formula	theory	remark	eWF [eV]
a-HfO$_2$–Ni$_3$Ta interface	ML-r²SCAN	a learned potential made the glass; this method failed a lab check	4.10
largely disordered LaNi on amorphous HfO2	ML-r²SCAN	a learned potential made the glass; this method failed a lab check	3.38
a-HfSiO$_4$–largely disordered SrAl interface, with 7 O/nm² at the interface	ML-r²SCAN	a learned potential made the glass; this method failed a lab check	3.58
InFe on amorphous ZrO2	ML-r²SCAN	a learned potential made the glass; this method failed a lab check	4.06
Sc3Mg on amorphous HfO2	ML-r²SCAN	a learned potential made the glass; this method failed a lab check	3.32
a-ZrO$_2$–crystalline MoZn interface	ML-r²SCAN	a learned potential made the glass; this method failed a lab check	3.93
a-ZrO$_2$–crystalline Hf$_3$RhN$_4$ interface	ML-r²SCAN	a learned potential made the glass; this method failed a lab check	3.70
Fe3Os on amorphous HfSiO4	ML-r²SCAN	a learned potential made the glass; this method failed a lab check	4.52